Estimated by a model fitted to DFT

ML-estimated HSE06 gives the Nb_Hf-Ti_Hf complex in monoclinic HfO2 a stabilization energy of the pair in Nb_Hf(-1) + Ti_Hf(-2) → Nb_Hf–Ti_Hf(-3) of -0.35 eV.